According to ML-r2SCAN meta-GGA, Sc2SeS (P63/mmc) has an imaginary part of the dielectric constant due to interband transitions at 5 eV of 6.38.
According to ML-r2SCAN meta-GGA, Nb3SnB8 (P6/mmm) has a g(EF) of 0.284 per eV per atom.
According to ML-HSE06 hybrid DFT, CsAgB2Cl8 (P-3) has a predicted Eg^dir of 5.88 eV.
According to ML-r2SCAN meta-GGA, Mg4GeRu (R-3m) has a resistivity × MFP, worst axis of 21.7 ×10⁻¹⁶ Ω m².